These calculated values have been blurred a little, so none is exact

rutile GeO2 (space group P4_2/mnm), vacancy–fluorine complex (VGe–FO) | approximate HSE (remark: the host may rearrange around F_O–v_Ge(0); F_O–v_Ge can rearrange into a lower defect; v_Ge(0) can rearrange into a lower defect; the host may rearrange around v_Ge(0); v_Ge can rearrange into a lower defect) | binding energy Eb (neutral defects, energy released on pairing): 4.1 eV
HfO2 (space group Pca21), vacancy of Hf next to a vacancy of O | approximate HSE (remark: the host may rearrange around v_Hf–v_O(+2); a lower state of v_Hf–v_O(+2) may be missing; v_Hf(0) can rearrange into a lower defect; the host may rearrange around v_Hf(0); v_Hf can rearrange into a lower defect) | binding energy Eb (Fermi level at the host's own trapped hole's level, energy released on pairing): 1.57 eV
rhombohedral perovskite LaAlO3, vacancy–nitrogen complex (VO–NO) | approximate HSE (remark: N_O–v_O(+5) may not be converged) | binding energy Eb (N_O^3+ + V_O^2+ -> (N_O-V_O)^5+, energy released on pairing): -0.77 eV
wurtzite GaN (space group P63mc), Ca on Ga's site next to interstitial Be | approximate HSE | binding energy Eb (Fermi level at the valence band maximum, energy released on pairing): 1.19 eV
baddeleyite (ZrO2), tantalum–calcium complex (TaZr–CaZr) | approximate HSE | binding energy Eb (Ca_Zr^2- + Ta_Zr^0 -> (Ca_Zr-Ta_Zr)^2-, energy released on pairing): 0.51 eV
α-quartz SiO2, zirconium–hafnium complex (ZrSi–HfSi) | approximate HSE | binding energy Eb (Hf_Si^0 + Zr_Si^0 + h⁺ -> (Hf_Si-Zr_Si)^1+, energy released on pairing): 0.61 eV
HfZrO4 (space group Pc), aluminum–aluminum complex (AlZr–AlZr), chemically ordered alloy | approximate HSE (remark: the host may rearrange around Al_Zr–Al_Zr(0)) | binding energy Eb (Al_Zr^0 + Al_Zr^0 -> (Al_Zr-Al_Zr)^0, energy released on pairing): 1.21 eV
wurtzite BeO, lithium–fluorine complex (LiBe–FO) | approximate HSE | binding energy Eb (F_O^1+ + Li_Be^0 -> (F_O-Li_Be)^1+, energy released on pairing): 0.37 eV
rutile SnO2 (space group P4_2/mnm), vacancy–fluorine complex (VO–FO) | approximate HSE | binding energy Eb (Fermi level at the conduction band minimum, energy released on pairing): -0.02 eV
zinc-blende GaAs (space group F-43m), silicon–gallium complex (SiAs–GaAs) | approximate HSE | binding energy Eb (neutral defects, energy released on pairing): 0.67 eV
hexagonal BN, magnesium–boron complex (MgB–BN) | approximate HSE | binding energy Eb (B_N^0 + Mg_B^1+ -> (B_N-Mg_B)^1+, energy released on pairing): 4.95 eV
α-Al2O3, zinc–carbon complex (ZnAl–CO) | approximate HSE | binding energy Eb (C_O^0 + Zn_Al^1- -> (C_O-Zn_Al)^1-, energy released on pairing): 0.18 eV